# Estimates from a network trained on simulations for possibly hypothetical materials

According to ML-r2SCAN+rVV10 with HSE06 band edges, a HfSiO4(101) [I4_1/amd]/Ag2SiO3(011) [P2_12_12_1] stack has a valence band discontinuity ΔEv (positive if higher in the film) of -1.09 eV.

According to ML-r2SCAN on a learned potential's paths, Fe diffusing interstitially in Fe (iron) (space group Fm-3m) (path: the easiest) has a diffusion barrier of 0.16 eV.

At the ML-r2SCAN with HSE06's shift level, amorphous S86Y14 oxynitride with 61% N (remark: a learned potential made the glass; this method failed a lab check) shows an estimated Tauc-plot optical bandgap of 3.99 eV.

At the ML model of a dielectric-dependent hybrid+SOC level, β-Al1.25In0.25Ga0.5O3/β-Al0.75Ga1.25O3 on β-Al1.5In0.5O3(010) (remark: this method failed a lab check) shows a conduction band discontinuity ΔEc (positive if higher in the second layer) of 0.05 eV.

According to ML-r2SCAN, the PrLaW2N6 (010) surface (space group Pc) has a specific surface energy of 1.48 J m-2.

At the ML-HSE06 level, a-Ge24S63Te13 (remark: a learned potential made the glass) shows an estimated band gap (tail states excluded) of 2.59 eV.

At the ML-r2SCAN+rVV10 level, the Be8Te7Se (110) surface (space group F-43m) (from the bulk band edges) shows a VBM depth below vacuum of 5.49 eV.

According to ML-r2SCAN, SrBeZr2N4 (space group Cmcm) has a conduction-band effective mass of 0.49 mₑ.

At the ML-r2SCAN+rVV10 level, the Nb(110)–monolayer SnS2 interface shows a work per unit area to rigidly separate the interface of 8.47 J m-2.

According to ML-r2SCAN+U+rVV10, ZnFeCO4 (space group Pnma) has a K0 of 138 GPa.

At the ML-r2SCAN level, the NaSr2GeO4F (332) surface (space group I4/mcm) shows a VBM depth below vacuum of 5.08 eV.

At the ML-r2SCAN+rVV10 level, KAg2OsBr8 (space group P2/m) shows a formation energy from the elements of -0.58 eV/atom.

According to ML-r2SCAN, BaSr2Ca9Sn6 (space group P4mm) has an ε∞ of 14.0.

At the ML-r2SCAN+rVV10 with HSE06 band edges level, TiAl(101) [P4/mmm]/GeTe(11-20) [R3m] (remark: this method failed a lab check) shows an n-type Schottky barrier height of 0.45 eV.

According to ML-r2SCAN, Ti2MgMo3 (space group Cmmm) has a K0 of 146 GPa.

At the ML-r2SCAN level, CaMgIr (space group P-3m1) shows a formation energy from the elements of -0.29 eV/atom.